ML-r2SCAN gives Zr8ZnRh3 [C222] a ΔH_f of -0.47 eV per atom.
ML-r²SCAN+U+rVV10 predicts that Lu3O7Ta [C2/m, monoclinic] has a ΔH_f of -3.76 eV per atom.